Machine-learning estimates for possibly hypothetical materials (not simulated directly):

- NbMg2YN4 (space group Pmn21): ML-r²SCAN specific isochoric heat capacity c_v at T = 298 K 0.515 J/g·K
- Pmn21 WTe2(001) on Pnma Cd2GeAs4(100): ML-r2SCAN+rVV10 with HSE06 band edges (remark: this method failed a lab check) hole injection barrier 0.14 eV
- MnP-type CoAs: ML-r²SCAN cohesion energy 4.04 eV per atom
- InMoO4F (space group C2/m): ML-r2SCAN shifted to the HSE06 gap birefringence value (Δn) at λ = 589 nm 0.040
- Ni5Sr6O15 (space group R-3): ML-r2SCAN+U C12 73 GPa
- Ti4Ga3N7 (space group P3m1): ML-r²SCAN N(E_F) 0.214 per eV per atom
- InCuZr6 (space group I4/mmm): ML-r²SCAN interband contribution to ε_2 at 1.5 eV 30.1
- Rb2SCl6 (space group Fm-3m): ML-r2SCAN+rVV10 shifted to the HSE06 gap photon energy hν at the 10 per micron onset of direct absorption 3.32 eV
- PdIn4AlBa18 (space group C2221): ML-r²SCAN (remark: probably metallic, and in good metals electrons carry most of the heat) κ_L,min 0.210 W/m·K
- a-La0.61Ti0.2Si0.1Zr0.09O1.7: ML-r2SCAN+rVV10 (remark: a learned potential made the glass) average coordination number of the cations 6.37
- Cd3CaBr8 (space group R-3m): ML-r2SCAN+rVV10 shifted to the HSE06 gap n(589 nm) 1.98
- Nb10Fe5Ni12Pt (space group P2/m): ML-r²SCAN Θ_D 407 K